Surrogate-model predictions for known or invented materials.

MgSe in R3m, at 300 K | ML-DFT (r2SCAN) | lattice thermal conductivity without isotope scattering: 22.3 W m-1 K-1
tetragonal Mg5GaGe in P4/mmm, #123 | ML-DFT (r2SCAN) | G: 31.0 GPa